1. Ge₉Te₄S₁₆(101) slab (I-4), from the bulk band edges: ML-r2SCAN meta-GGA ionization potential 6.05 eV
2. CuBe₂BS₄(001) slab (I-42m), from the bulk band edges: ML-HSE06 hybrid DFT ionization potential 6.01 eV
3. CuAl₃P₂Se₂(113) slab (P-4m2), from the bulk band edges: ML-HSE06 hybrid DFT ionization potential 5.72 eV
4. Cs₂Cu₃(SeO₃)₄(010) slab (P-1), from the bulk band edges: ML-HSE06 hybrid DFT ionization potential 6.55 eV
5. BaSbO₂Au(010) slab (Cmcm), from the bulk band edges: ML-HSE06 hybrid DFT ionization potential 5.26 eV
6. La2GeO2S3 (Pnma), (011) surface, from the bulk band edges: ML-r2SCAN meta-GGA ionization potential 5.16 eV
7. CaSnO₃(121) slab (Imma), from the bulk band edges: ML-HSE06 hybrid DFT ionization potential 7.67 eV
8. LiGaBr₄(010) slab (P2₁/c), from the bulk band edges: ML-r2SCAN+rVV10 ionization potential 7.52 eV
9. CaAgPdF6 (Pmmn), (101) surface, from the bulk band edges: ML-HSE06 hybrid DFT ionization potential 7.69 eV
10. ZnLa2O4 (Fd-3m), (311) surface, from the bulk band edges: ML-r2SCAN meta-GGA ionization potential 4.44 eV
11. Bi₂O₃(20-1) slab (Cm), from the bulk band edges: ML-r2SCAN meta-GGA ionization potential 5.33 eV
12. BH17C6S12N10Cl4 (P-1), (01-1) surface, from the bulk band edges: ML-r2SCAN+rVV10 ionization potential 5.90 eV
13. ScSn2RhO5 (Pm), (001) surface, from the bulk band edges: ML-r2SCAN meta-GGA ionization potential 4.62 eV
14. PbO(100) slab (Fm-3m), from the bulk band edges: ML-r2SCAN+rVV10 ionization potential 4.26 eV
15. RbKBa₅Nb₈O₂₆(201) slab (P4/mmm), from the bulk band edges: ML-r2SCAN meta-GGA ionization potential 5.79 eV
16. CdInPSe(20-25) slab (R3m), from the bulk band edges: ML-HSE06 hybrid DFT ionization potential 5.77 eV